compound & symmetry & system & theory & remark & result \\
\hline
NaC6O3NH2Cl2 & P-1 & Na migration by the vacancy mechanism, charge: 1, path: the easiest & ML-HSE06 on a learned potential's paths & - & migration barrier 0.50 eV \\
Sr0.5Pb0.5SnO3/AgNbO3 on SrHfO3(001) & - & - & an ML model of a dielectric-dependent hybrid+SOC & this method failed a lab check & conduction band discontinuity ΔE$_{c}$ (positive if higher in AgNbO$_{3}$) -0.71 eV \\
Rb2Li2TeSe & P4mm & - & ML-HSE06 & - & estimated band gap 3.13 eV \\
MgAu(100) [Pm-3m] deposited on SrCl$_{2}$(111) [Fm-3m] & - & - & ML-r2SCAN+rVV10 with HSE06 band edges & this method failed a lab check & n-type Schottky barrier 2.07 eV \\
LaPd4Al8 & Cm & - & ML-r2SCAN & - & estimated band gap 0.00 eV \\
amorphous Ga88Co12 oxide & - & - & ML-r2SCAN+rVV10 & a learned potential made the glass & ΔE$_{form}$ -2.00 eV atom⁻¹ \\
TlLa$_{7}$ & P6$_{3}$/mmc, No. 194 & - & ML-r2SCAN & - & formation energy -0.14 eV atom⁻¹ \\
Zn$_{0.0625}$Cd$_{0.9375}$Te/Hg$_{0.375}$Cd$_{0.625}$S$_{0.3125}$Te$_{0.6875}$ heterojunction grown on CdTe(001) & - & - & ML-HSE06+SOC & this method failed a lab check & valence band discontinuity ΔE$_{v}$ (positive if higher in Zn$_{0.0625}$Cd$_{0.9375}$Te) -0.09 eV \\
rock salt-type NaCl(001) with a Mg(0001) overlayer & - & - & ML-r2SCAN+rVV10 with HSE06 band edges & - & n-type Schottky barrier 2.61 eV \\
Li$_{20}$Br$_{3}$N$_{5}$F$_{2}$ & P2/m, No. 10 & - & ML-HSE06 & - & estimated band gap 2.89 eV \\
InSnSb & R3m & (0001) surface & ML-LDA & - & surface energy γ 0.47 J/m² \\
YTaO4 & P2/c & Ti on Ta's site & an ML model of the study of a defect (r2SCAN, against HSE06's band edges) & further charges may be stable & mid-gap defect formation energy in the most favourable chemical-potential limit -0.18 eV \\
GaMnF6 & P-1 & - & ML-HSE06 & - & estimated band gap 3.45 eV \\
C$_{7}$H$_{15}$NO$_{3}$ & P2$_{1}$, No. 4 & Cl substitutional on O & ML-HSE06 & further charges may be stable & E(0/1+) - E$_{VBM}$ 3.44 eV \\
Ta$_{2}$Zn$_{4}$O$_{9}$ (001) & Pbcn, No. 60 & - & ML-r2SCAN & - & surface energy γ 1.05 J/m² \\
LiO$_{2}$Zr(10-14) surface & R-3m & - & ML-r2SCAN & - & WF 2.12 eV \\
Zn$_{4}$Au$_{2}$Mg & P4$_{2}$/mnm, No. 136 & - & ML-r2SCAN & - & formation energy -0.23 eV atom⁻¹ \\
NiSi$_{2}$(110)/1L WS$_{2}$ junction & - & - & ML-r2SCAN+rVV10 & - & unrelaxed work of adhesion 0.36 J/m² \\
B22H3 & P-1 & - & ML-r2SCAN+rVV10 & - & bulk modulus B 137 GPa \\
Fe(110)/1L MoSSe (S side down) junction & - & - & ML-r2SCAN+rVV10 with HSE06 band edges & this method failed a lab check & n-type Schottky barrier 0.63 eV \\
zinc metavanadate (ZnV$_{2}$O$_{6}$) & C2/m, No. 12 & vacant vanadium site & ML-HSE06 & further charges may be stable & acceptor ionization energy (1-/0) 1.73 eV \\
ordered Al$_{0.75}$Sc$_{0.25}$N & R-3m, No. 166 & - & ML-r2SCAN & - & estimated band gap 2.31 eV \\
Cs2TeMo3NO14 & P63 & - & ML-r2SCAN & - & bulk modulus B 32.8 GPa \\
Ga$_{0.39}$Y$_{0.22}$Al$_{0.2}$Nb$_{0.19}$O$_{0.9}$N$_{0.53}$ glass & - & - & ML-r2SCAN+rVV10 & a learned potential made the glass & modulus of elasticity in tension 125 GPa \\